Neural-network predictions:

an ML model of a dielectric-dependent hybrid + spin-orbit coupling gives Ba0.5Ca0.5ZrO3/La0.5Bi0.5In0.5Y0.5O3 on Sr0.5Ca0.5HfO3(001) (remark: this method failed a lab check) a valence-band offset (Ba0.5Ca0.5ZrO3 minus La0.5Bi0.5In0.5Y0.5O3) of -1.32 eV.